Estimates from a network trained on simulations (not calculations)

ML-r2SCAN run on AlAu11Ca (C2/m, monoclinic) finished: λ at the reflectance dip = 441 nm
ML-r2SCAN run on Ca2CoPd3Sn4 (P-4m2, tetragonal) finished: λ at the reflectance dip = 448 nm
ML-r2SCAN run on Cu4GeIr2Ni (C2221, orthorhombic) finished: λ at the reflectance dip = 524 nm
ML-r2SCAN run on Ca4Mg18ScZn6In3 (P3m1) finished: λ at the reflectance dip = 590 nm
ML-r2SCAN run on Ge2HfZn3 (P6/mmm, hexagonal) finished: λ at the reflectance dip = 480 nm
ML-r2SCAN run on Au5BO4 (P-42m, tetragonal) finished: λ at the reflectance dip = 529 nm
ML-r2SCAN run on La4IrAg3 (P4/mmm) finished: λ at the reflectance dip = 654 nm
ML-r²SCAN+rVV10 run on La8CuTe10Pd3N3 (R-3m) finished: λ at the reflectance dip = 575 nm
ML-r2SCAN run on NiCr3S6 (R-3) finished: λ at the reflectance dip = 607 nm
ML-r2SCAN run on Cu3Pd2Pt2 (C2/m, monoclinic) finished: λ at the reflectance dip = 489 nm
ML-r2SCAN run on La2Au4Bi3As (P-4m2) finished: λ at the reflectance dip = 558 nm
ML-r2SCAN run on CrCuGaRu (F-43m, cubic) finished: λ at the reflectance dip = 459 nm
ML-r²SCAN+U run on Ba4La3VF12 (Im-3m) finished: λ at the reflectance dip = 490 nm
ML-r²SCAN+rVV10 run on Ca3La4ScSe8 (R-3m, rhombohedral) finished: λ at the reflectance dip = 511 nm
ML-r2SCAN run on ordered GaSi0.5Sn0.5 (C2/c, monoclinic) finished: λ at the reflectance dip = 532 nm
ML-r2SCAN run on Li4Pd (I4/m, tetragonal) finished: λ at the reflectance dip = 443 nm
ML-r2SCAN run on ordered Zr0.8Hf0.2In (P4/mmm, tetragonal) finished: λ at the reflectance dip = 554 nm
ML-r2SCAN run on GaNbZn2 (P42/mmc, tetragonal) finished: λ at the reflectance dip = 614 nm
ML-r2SCAN run on CaCu2LaSn4 (Amm2, orthorhombic) finished: λ at the reflectance dip = 475 nm
ML-r2SCAN run on SrLa2Al13Fe2Pd2 (Imm2) finished: λ at the reflectance dip = 564 nm
ML-r2SCAN run on Li4Mo9Te12 (P-3, trigonal) finished: λ at the reflectance dip = 518 nm
ML-r2SCAN run on AuIr3Zn4 (I4/mmm, tetragonal) finished: λ at the reflectance dip = 547 nm
ML-r2SCAN run on Ir2MgSc2 (Immm, orthorhombic) finished: λ at the reflectance dip = 483 nm
ML-r2SCAN run on Sc5Ru6Si (Immm) finished: λ at the reflectance dip = 596 nm